- monoclinic Ti₄HfC₄As [#12]: ML-r2SCAN bulk modulus B 217 GPa
- monoclinic LiPb₃YO₅ [#12]: ML-r2SCAN+U bulk modulus B 31.6 GPa
- cubic Au₂₅In₇ [#225]: ML-r2SCAN bulk modulus B 124 GPa
- monoclinic OsV₁₁N₆ [#8]: ML-r2SCAN bulk modulus B 292 GPa